Estimates for ideal, clean interfaces

MoO<sub>2</sub>(100) [P4<sub>2</sub>/mnm] deposited on SnWO<sub>4</sub>(010) [Pnna] by ML-predicted r2SCAN+rVV10 (remark: this method failed a lab check: work of separation) -> work of separation 0.54 J/m²
Ge(110) [Fd-3m] deposited on CuBr(110) [F-43m] by ML-predicted r2SCAN+rVV10 -> work of separation 1 J/m²
BiTaO<sub>4</sub>(010) [Pnna] deposited on MgAl<sub>2</sub>O<sub>4</sub>(111) [Fd-3m] by ML-predicted r2SCAN+rVV10 -> work of separation 2.41 J/m²
TiTe<sub>2</sub>(0001) [P-3m1] deposited on CeO<sub>2</sub>(111) [Fm-3m] by ML-predicted r2SCAN+rVV10 (remark: this method failed a lab check: work of separation) -> work of separation 0.47 J/m²
Ta(110)/BaO-terminated BaSnO<sub>3</sub>(001) by ML-predicted r2SCAN+rVV10 (remark: this method failed a lab check: a work of adhesion's change between two substrates) -> work of separation 1.34 J/m²
YPtSb(100) [F-43m] deposited on CaO(100) [Fm-3m] by ML-predicted r2SCAN+rVV10 -> work of separation 0.81 J/m²
IrGe(011) [Pnma] deposited on Pd(100) [Fm-3m] by ML-predicted r2SCAN+rVV10 -> work of separation 3.3 J/m²
P21/c Pd7Se2(100) on Fm-3m HfB12(111) by ML-predicted r2SCAN+rVV10 -> work of separation 3.6 J/m²
HfRu(100) [Pm-3m] deposited on Nb<sub>3</sub>Te(100) [Pm-3n] by ML-predicted r2SCAN+rVV10 -> work of separation 4.57 J/m²
Ag(100) [Fm-3m] deposited on Cd(0001) [P6<sub>3</sub>/mmc] by ML-predicted r2SCAN+rVV10 -> work of separation 1.66 J/m²
P42/mnm RuO2(110) on P212121 BeO2H2(001) by ML-predicted r2SCAN+rVV10 (remark: this method failed a lab check: work of separation) -> work of separation 1.04 J/m²
InP(111)A [F-43m] deposited on Na<sub>3</sub>P(0001) [P6<sub>3</sub>/mmc] by ML-predicted r2SCAN+rVV10 -> work of separation 0.96 J/m²
LaPd<sub>3</sub>(100) [Pm-3m] deposited on Zr<sub>5</sub>Ge<sub>3</sub>(10-10) [P6<sub>3</sub>/mcm] by ML-predicted r2SCAN+rVV10 -> work of separation 4.08 J/m²
Sr<sub>2</sub>NI(0001) [R-3m] deposited on CdS(0001)A [P6<sub>3</sub>mc] by ML-predicted r2SCAN+rVV10 -> work of separation 1.05 J/m²
Fm-3m Ca(111) on P-62m Pd2Si(0001) by ML-predicted r2SCAN+rVV10 -> work of separation 2.95 J/m²
TaMoN(001) [P4/nmm] deposited on BeS(100) [F-43m] by ML-predicted r2SCAN+rVV10 (remark: this method failed a lab check: work of separation) -> work of separation 1.37 J/m²
Fd-3m LaNi2(100) on I4/mmm Na4OI2(001) by ML-predicted r2SCAN+rVV10 (remark: this method failed a lab check: work of separation) -> work of separation 0.4 J/m²
GaSe(0001) [P6<sub>3</sub>/mmc] deposited on Rb<sub>2</sub>O(111) [Fm-3m] by ML-predicted r2SCAN+rVV10 -> work of separation 0.3 J/m²
LiPd(10-10) [P-6m2] deposited on MgSiAs<sub>2</sub>(110) [I-42d] by ML-predicted r2SCAN+rVV10 (remark: this method failed a lab check: work of separation) -> work of separation 1.96 J/m²
Cmcm VB(010) on P4/mmm Ba2Nb5O9(001) by ML-predicted r2SCAN+rVV10 -> work of separation 4.64 J/m²
Ca(110) [Fm-3m] deposited on RbLuSe<sub>2</sub>(11-20) [R-3m] by ML-predicted r2SCAN+rVV10 (remark: this method failed a lab check: work of separation) -> work of separation 0.73 J/m²
Cmcm TaB(111) on P63/mmc Hf3Al3C5(0001) by ML-predicted r2SCAN+rVV10 -> work of separation 3.57 J/m²
NbO(100) [Pm-3m] deposited on CuAlO<sub>2</sub>(01-12) [R-3m] by ML-predicted r2SCAN+rVV10 (remark: this method failed a lab check: work of separation) -> work of separation 2.06 J/m²
NdZn(111) [Pm-3m] deposited on La(0001) [P6<sub>3</sub>/mmc] by ML-predicted r2SCAN+rVV10 -> work of separation 2.07 J/m²